## GaAs/In0.0625Al0.9375As0.9375P0.0625 on GaAs(110)
ML-HSE06 + spin-orbit coupling results
remark: this method failed a lab check
hole barrier from the first layer into the second: 0.53 eV

## interface between CuZn(110) and ScN(001) (rock salt structure)
ML-r²SCAN+rVV10 with HSE06 band edges results
electron barrier: -0.10 eV

## Zn0.8Si0.2O1.2 on top of GaN
ML-r²SCAN with hybrid band edges results
remark: a learned potential made the glass; this method failed a lab check
electron barrier: 0.43 eV

## Cs2TlSnF6 (I4/m)
ML-r²SCAN+U results
predicted band gap: 0.75 eV

## tetragonal Ti2ZnSn (I4/mmm, tetragonal)
ML-r2SCAN results
formation energy: -0.30 eV per atom

## (017)-oriented orthorhombic Ag3Ca4 surface (Immm, orthorhombic)
ML-r2SCAN results
work function: 2.86 eV

## orthorhombic Rb3ClF2 (Immm, orthorhombic)
ML-r²SCAN+rVV10 results
formation energy: -2.70 eV per atom

## (100)-oriented tetragonal Sc2As2Os2Se5 surface (I-4, tetragonal)
ML-r²SCAN+rVV10 results
ionization energy: 5.02 eV